Estimates, from a fitted model

Columns: ML-estimated formation energy [eV/atom]; ML-estimated incompressibility [GPa]; ML-estimated Debye temperature [K]; ML-estimated modulus of elasticity [GPa]; ML-estimated fusion temperature [K]
K2Sr2Ca3As2P4 -1.0 39.0 285 58 1300
Zr3Rh4W2S3O24 -2.0 107 381 120 1400
MnCl3 -1.3 15.3 209 24.9 610
Sc5GeSe5 -1.7 69 341 112 2000
GeSnTb -0.71 71 266 106 1400
SbS -0.27 26.8 202 37.5 870
Al-Cu compound AlCu4 -0.14 134 343 137 1200
Ce-Os compound CeOs2 -0.26 194 192 138 2100
MgAgH3 (magnesium silver hydride) -0.07 51 382 68 760
LiK2PO3 -2.3 35.4 359 43.3 1100
Sc-Co compound ScCo3 -0.27 141 358 137 1500
Gd-Sc compound GdSc [Pm-3m, cubic] -0.12 45.3 223 65 1500
Na3Ca2Co4Bi3O14 -1.7 89 353 120 1400
K2BaAs2O7 -2.2 42.0 307 57 1300
Pt3N2 (platinum nitride) 0.31 256 285 200 1500
V3In -0.06 136 336 140 1600